Q: What does ML-DFT (PBEsol) give for ZrTaAuIn in Pm?
A: The mass density is 13 g/cm3.

Task: estimate the ML-r²SCAN+rVV10 result for Fr5Br2F3 in C2/m.
Answer: mass density 6.0 g/cm3